Predictions of a model fitted to DFT for known or invented materials (not first-principles results)

## Sn2Hf3SmF19 (space group Pna21)
ML-HSE06, on the structure from r2SCAN+U results
electronic permittivity: 2.45